Read every value below as a machine-learned estimate of what the stated method would give, not as a calculation or measurement. Some random noise has been added.

For the energy of segregation (dopant at the optimal interface site minus dopant in the semiconductor) for interstitial Ti at the Si(110) face beneath a layer of ErSi (CrB type) (remark: an idealized interface), the surrogate r2SCAN value is about -0.8 eV.
Within surrogate r2SCAN, the relaxed work of separation for Ru(0001) deposited over Cl at a coverage of 1/3 ML on TaN(10-10) (tungsten carbide structure) (remark: not checked against measurements) comes to 0.18 J/m2.
Result for one Pd atom in place of a host Ce atom adjacent to Pd on the Ce sublattice in CeO2 (Fm-3m), surrogate HSE06 level, association energy (energy released on pairing, with all species neutral): -0.08 eV.
Next is substitutional S at the plane of contact between Li and Ge(110) (remark: an idealized interface), where surrogate r2SCAN puts the interface segregation energy (referenced to the dopant inside the semiconductor, negative if the best interface site attracts it) at -3.7 eV.
